Surrogate-model predictions for possibly hypothetical materials

Formula; Space group; Case; Method; Result
Ba5Ta2O9Cl2; P6_3/mmc, #194; temperature: 300; ML-r²SCAN; isotope-pure κph at room temperature, averaged over directions (BTE, r2SCAN) 1.23 W/(m K)
Rb2PtSe2; P2_1/c, #14; at a temperature of 300 K; ML-r²SCAN; lattice thermal conductivity κl in the absence of isotopic disorder 1.34 W/(m K)
RbCuCoO2; P21; at 300 K; ML-r2SCAN+U; lattice thermal conductivity κl in the absence of isotopic disorder 1.57 W/(m K)
LaTh2Sb3Te; Cc, #9; -; ML-r2SCAN+rVV10; isotope-pure κph at room temperature, averaged over directions (BTE, r2SCAN) 3.24 W/(m K)